# Machine-learning estimates for real and hypothetical materials (not simulated directly)

With ML-r²SCAN, we obtain for MgZnGaCu₆ in P4/mmm a root mean square (RMS) electron velocity on the Fermi surface of 11 ×10⁵ m/s.